Approximate values from a learned model

[ML-r2SCAN] Ca₂InTaO₆ (space group C2/m): strongest infrared line = 373 cm-1
[ML-r2SCAN+rVV10 and r2SCAN] Hg₃BeS₄ (space group I4̄2m): strongest infrared line = 434 cm-1
[ML-PBEsol+U] NaTeO₄ (space group P2₁/c): strongest infrared line = 615 cm-1
[ML-r2SCAN] Ni6ScFe(BO3)6 (space group R-3): strongest infrared line = 1244 cm-1
[ML-r2SCAN] Cs₃Th₂Mg₃N₂F₁₁ (space group R3c): strongest infrared line = 392 cm-1
[ML-r2SCAN] Ca₄SbPSe (space group I4mm): strongest infrared line = 262 cm-1
[ML-r2SCAN+U and HSE06] Ni₂OsO₄ (space group I4₁/amd): strongest infrared line = 624 cm-1
[ML-r2SCAN] LiInS₂ (space group P4̄m2): strongest infrared line = 327 cm-1